Surrogate-model predictions

We ran ML-estimated HSE06 on Nb on the Mo sublattice paired with substitutional Hf on the Mo site at nearest-neighbour distance in bulk 2H-MoS2 and found that its stabilization energy of the pair in Hf_Mo(-1) + Nb_Mo(-1) → Hf_Mo–Nb_Mo(-2) is -0.45 eV.